HfGeO4(112) (scheelite type)/Re(0001) interface
functional: ML-r²SCAN+rVV10 with HSE06 band edges
electron barrier: 2.7 eV

La2SiO5(100) (X1 oxyorthosilicate type)/TiAl(101) interface
functional: ML-r²SCAN+rVV10 with HSE06 band edges
electron barrier: 1.8 eV